Surrogate-model predictions

{"formula": "monoclinic NbTe2 (20-1)/hexagonal In2Se3 (10-10) interface", "xc": "ML-estimated r2SCAN+rVV10", "remark": "this method failed a lab check: work of separation", "work of separation [J/m²]": 0.25}
{"formula": "tetragonal HfH2 (112)/fcc Au (100) interface", "xc": "ML-estimated r2SCAN+rVV10", "work of separation [J/m²]": 2.8}
{"formula": "monoclinic Ga2Se3 (010)/rhombohedral BiAlO3 (11-20) interface", "xc": "ML-estimated r2SCAN+rVV10", "work of separation [J/m²]": 1.22}
{"formula": "P63/mmc Hf(0001) on I4/mmm WSi2(101)", "xc": "ML-estimated r2SCAN+rVV10", "work of separation [J/m²]": 4.42}